A fitted model's guesses (not calculations):

Calculations on cubic AlPdPtZn [F4̄3m] with ML-r2SCAN yield a B/G of 5.61.
With ML-r2SCAN+rVV10, we obtain for hexagonal Al₇Hf₂RuTe₆ [P6̄2m] a B/G of 1.94.
Calculations on orthorhombic Co₂La₂Si₄V₃ [Fmmm] with ML-r2SCAN yield a B/G of 1.59.
Calculations on triclinic AgCoO₄P [P1] with ML-r2SCAN+U yield a B/G of 3.64.